Compound, Symmetry, System, Functional, Remark, Transition level above valence band (+1/0) [eV]
orthorhombic MgGa2O4 (magnesium gallate), "Imma, No. 74", V_O, ML-r2SCAN with HSE06 band edges, further charges may be stable, 3.0
orthorhombic Lu2O5Zr, "Cmcm, No. 63", Cl_O, ML-r2SCAN with HSE06 band edges, further charges may be stable, 4.7
orthorhombic ZnIn2O4 (zinc indate), "Imma, No. 74", In_Zn, ML-HSE06, further charges may be stable, 2.2
cubic Cs2F6Pd, "Fm-3m, No. 225", H_i, ML-HSE06, further charges may be stable, 2.2
monoclinic Ca3O9Si2Zr, "P21/c, No. 14", B_Si, ML-r2SCAN with HSE06 band edges, further charges may be stable, 1.0
trigonal LiS2Sc, "P3m1, No. 156", Mg_Sc, ML-HSE06, further charges may be stable, 0.3
β-lithium boron nitride, -, O_N, ML-r2SCAN with HSE06 band edges, further charges may be stable, 3.4
CaMgSi, Pnma, La on Ca's site, ML-DD-RSH-CAM, further charges may be stable, 0.2
tetragonal AgCuHgS4Si, "I-4, No. 82", Al_Si, ML-r2SCAN with HSE06 band edges, further charges may be stable, 0.1
monoclinic Ga3N4Sc, "Cm, No. 8", Zr_Sc, ML-r2SCAN with HSE06 band edges, further charges may be stable, 3.4
monoclinic CdCu2S3SeSi, "Cm, No. 8", In_Cd, ML-DD-RSH-CAM, further charges may be stable, 2.1
monoclinic LaO9Sb3, "C2/m, No. 12", V_O, ML-r2SCAN with HSE06 band edges, further charges may be stable, 2.5
monoclinic NiO3Sc, "P21/c, No. 14", N_O, ML-HSE06, further charges may be stable, 0.7
orthorhombic Nb2O7Si, "F222, No. 22", V_O, ML-HSE06, further charges may be stable, 3.9
orthorhombic Ac6CrO12, "C222, No. 21", H_i, ML-HSE06, further charges may be stable, 1.4
SrNb2O6, P21/c, interstitial Li, ML-DD-RSH-CAM, further charges may be stable, 5.3
tetragonal AlPd2SbTi2, "I-42d, No. 122", Ti_i, ML-HSE06, further charges may be stable, 0.7
rhombohedral O9Sr3Y4, "R3, No. 146", O_i, ML-HSE06, further charges may be stable, 0.5
cubic As3In4P, "P-43m, No. 215", H_i, ML-HSE06, further charges may be stable, 0.7
cubic MgTe2 (magnesium ditelluride), "Pa-3, No. 205", I_Te, ML-r2SCAN+rVV10 with HSE06 band edges, further charges may be stable, 0.5
rhombohedral CdN3O6Tl, "R3, No. 146", Cl_O, ML-HSE06, further charges may be stable, 1.0
cubic Be3Te4Zn, "P-43m, No. 215", Mg_Zn, ML-r2SCAN with HSE06 band edges, further charges may be stable, 0.0
monoclinic ScNbO4 (scandium niobate), "P2/c, No. 13", Mn_Sc, ML-r2SCAN with HSE06 band edges, further charges may be stable, 2.4
tetragonal Li2BeSiO4 (lithium beryllium silicate), "I-42m, No. 121", N_O, ML-HSE06, further charges may be stable, 1.4